Rough figures, taken from calculations and perturbed at random.

When bct In(101)/orthorhombic GeSe(100) (remark: this method failed a lab check: a barrier's change between two metals on one substrate) is treated with approximate r2SCAN+rVV10 with HSE06 band edges, the hole barrier is about 0.57 eV.
The entry for the Cu interstitial at the interface between GaAs and the Ge(001) substrate (1.55×10¹⁴/cm²) (remark: another sort of site lies lower) records the approximate r²SCAN segregation energy (from the interior of Ge) as about -0.14 eV.
Within the approximate r²SCAN approximation, the migration barrier (in all three dimensions) for Cl_{i} migration in zinc-blende CdTe (F-43m, cubic, charge state +1) takes the value about 0.67 eV.
The approximate HSE06 functional places the transition level above valence band (0/-2) for Al on Hf's site next to Y on Hf's site in HfO2 (Pca21) at about 1.23 eV.
The approximate r²SCAN number for the lowest energy found relative to the nearest pair (charge +1, 3.76 Å apart) of the B–vacancy complex (BSi–VO) in sinoite (Si2N2O) is about 2.66 eV.
Approximate HSE06 binding energy (positive if they attract) (between neutral defects) for the B–O complex (BN–ON) in h-BN: about 2.7 eV.
Estimated partition energy (inside Al0.5Ga0.5As less inside GaAs) for interstitial Cu at the Al0.5Ga0.5As/GaAs(001) interface (1.56×10¹⁴/cm²) (approximate HSE06): -0.2 eV.
Result for the In0.5Al0.5As/In0.5Ga0.5As(001) interface, approximate HSE06 level, conduction band offset (In0.5Al0.5As less In0.5Ga0.5As): about 0.58 eV.
Entry for the C-decorated Ru (10-11) grain boundary (interstitial sites 1 and 3 occupied): approximate r2SCAN (Ansatz, relaxing) segregation energy per defect = 0.1 eV.
The entry for Cd in hcp Co at 400 K records the approximate r²SCAN free energy of segregation to grain boundaries as -0.40 eV.
Using approximate r²SCAN, we find that the solute-vacancy binding energy (positive if they attract) for migration of the Cr_{Rh}–V_{Rh} pair in fcc Rh (Fm-3m, cubic) is -0.1 eV.
With the approximate r2SCAN+rVV10 functional, the unrelaxed work of separation for monolayer GaS on Mo(110) works out to 1.7 J/m².
Within the approximate r2SCAN with HSE06 band edges approximation, the hole barrier for Ru2Si on Si(001), with segregated Be (remark: this method failed its lab check) takes the value 0.50 eV.
